Task: estimate the ML-r²SCAN result for Sr₂SbMnS₅ (Cmc2₁, no. 36).
Answer: spin-wave bandwidth 34 meV

Task: estimate the ML-r2SCAN+U result for Cr₅Sb₂As₃Se₂₀ (Pnma, no. 62) (remark: probably metallic, and in good metals electrons carry most of the heat).
Answer: minimum lattice contribution to the thermal conductivity 0.456 W m-1 K-1